Approximate values from a learned model (not simulated directly)

## orthorhombic YGe(001)/kesterite Cu2ZnSnS4(100)
ML-r2SCAN+rVV10 with HSE06 band edges results
remark: this method failed a lab check
φBn: 0.36 eV